Estimated by a model fitted to DFT

[ML-predicted HSE06] wurtzite gallium nitride (P6_3mc), Li incorporated on the Ga sublattice complexed with Lu incorporated on the Ga sublattice (Li_Ga–Lu_Ga): binding energy (positive if they attract) (Li_Ga(0) + Lu_Ga(0) → Li_Ga–Lu_Ga(0)) = 0.29 eV
[surrogate HSE06] baddeleyite-type hafnium oxide, Hf vacancy complexed with a Fe interstitial defect (V_Hf–Fe_i): binding energy (positive if they attract) (v_Hf(-4) + Fe_i(+2) → v_Hf–Fe_i(-2)) = 4.64 eV
[ML-predicted HSE06] diamond-cubic germanium (Fd-3m), substitutional Sb impurity complexed with a Li interstitial defect (Sb_Ge–Li_i): binding energy (positive if they attract) (Sb_Ge(+1) + Li_i(+1) → Sb_Ge–Li_i(+2)) = -0.3 eV
[surrogate HSE06] rhombohedral lanthanum aluminate, Zn incorporated on the Al sublattice complexed with a La vacancy (Zn_Al–V_La): binding energy (positive if they attract) (between neutral defects) = 0.72 eV
[surrogate HSE06] 2H-aluminum nitride, In incorporated on the Al sublattice complexed with the Al self-interstitial (In_Al–Al_i): binding energy (positive if they attract) (In_Al(0) + Al_i(-1) → In_Al–Al_i(-1)) = 0.54 eV
[surrogate HSE06] beta-silicon nitride, Ga incorporated on the N sublattice complexed with a Si vacancy (Ga_N–V_Si): binding energy (positive if they attract) (Ga_N(+1) + v_Si(-1) → Ga_N–v_Si(0)) = 7.3 eV
[surrogate HSE06] 3C-silicon carbide, C on the Si site complexed with a Co interstitial defect (C_Si–Co_i): binding energy (positive if they attract) (between neutral defects) = 0.76 eV
[ML-HSE06] hexagonal lanthanum oxide (P-3m1), H interstitial defect complexed with a vanadium interstitial defect: binding energy (positive if they attract) (Fermi level at the conduction band's bottom) = 0.06 eV